Values estimated by a neural network for materials that may not exist (not simulated directly)

ML-r²SCAN run on ScMnCu4Ga2 (space group P4/mmm) finished: reflectance at 650 nm = 57 %
ML-r²SCAN+rVV10 run on HfNbSe₄ (space group P-6m2, #187) finished: reflectance at 650 nm = 34 %
ML-r²SCAN run on AlScSi₂Sr (space group Imm2, #44) finished: reflectance at 650 nm = 45 %
ML-r²SCAN run on GaIn₂Ta₂ (space group C2/m, #12) finished: reflectance at 650 nm = 53 %
ML-r²SCAN run on CSr₂ (space group P4/mmm, #123) finished: reflectance at 650 nm = 62 %
ML-r²SCAN run on Au₆Cu₃LaNi₃Sr (space group Cm, #8) finished: reflectance at 650 nm = 59 %
ML-r²SCAN+rVV10 run on Na6LiBa2 (space group C2/m) finished: reflectance at 650 nm = 82 %
ML-r²SCAN run on B₃Hf (space group R-3m, #166) finished: reflectance at 650 nm = 47 %
ML-r²SCAN run on BaLaV21Sn3Ge (space group Pnma) finished: reflectance at 650 nm = 56 %
ML-r²SCAN run on CaGa₃Ge₂La₃ (space group P-62m, #189) finished: reflectance at 650 nm = 56 %
ML-r²SCAN run on Fe₆Ga₃La₃Nb₁₅Zn₁₁ (space group Pm, #6) finished: reflectance at 650 nm = 58 %
ML-r²SCAN run on Ge₆Ir₄Mg (space group I-42m, #121) finished: reflectance at 650 nm = 39 %
ML-r²SCAN run on Fe₅GaZn₄ (space group P4/mmm, #123) finished: reflectance at 650 nm = 57 %
ML-r²SCAN run on Ca₃Rh₈Y (space group R3m, #160) finished: reflectance at 650 nm = 74 %
ML-r²SCAN run on Ga₂La₄N (space group I4/mmm, #139) finished: reflectance at 650 nm = 51 %
ML-r²SCAN run on AgGaLaMg (space group F-43m, #216) finished: reflectance at 650 nm = 63 %
ML-r²SCAN run on B₃CaY (space group Cmcm, #63) finished: reflectance at 650 nm = 42 %
ML-r²SCAN run on TaPt9Mg2 (space group P4/mmm) finished: reflectance at 650 nm = 61 %
ML-r²SCAN run on BPdRh (space group Fdd2, #43) finished: reflectance at 650 nm = 55 %
ML-r²SCAN run on Dy3In3Co2Pd (space group P-1) finished: reflectance at 650 nm = 53 %
ML-r²SCAN run on Ca₂CuSn₃ (space group Cm, #8) finished: reflectance at 650 nm = 56 %
ML-r²SCAN run on La4SiSbSe2 (space group P2/m) finished: reflectance at 650 nm = 31 %
ML-r²SCAN run on C₃Sc₂Si₃Y₄ (space group C2/c, #15) finished: reflectance at 650 nm = 45 %
ML-r²SCAN run on NbMo4Co5 (space group P4/mmm) finished: reflectance at 650 nm = 61 %
ML-r²SCAN run on B₆Ti₄V (space group Cmmm, #65) finished: reflectance at 650 nm = 51 %
ML-r²SCAN run on Au₄Ru₂Sc₇Si₉ (space group C2/m, #12) finished: reflectance at 650 nm = 50 %
ML-r²SCAN run on Ga₂Ir₈V (space group C2/m, #12) finished: reflectance at 650 nm = 67 %
ML-r²SCAN run on Cr₂Os₃Si₁₀ (space group Imm2, #44) finished: reflectance at 650 nm = 44 %
ML-r²SCAN run on AsHfRh₅ (space group P4/mmm, #123) finished: reflectance at 650 nm = 51 %
ML-r²SCAN run on Al₉Fe₇GdSr₃ (space group C222, #21) finished: reflectance at 650 nm = 52 %
ML-r²SCAN+U run on Ba₂Cr₃Se₈Y (space group P4/mmm, #123) finished: reflectance at 650 nm = 29 %
ML-r²SCAN run on BiGa₄ (space group Imma, #74) finished: reflectance at 650 nm = 84 %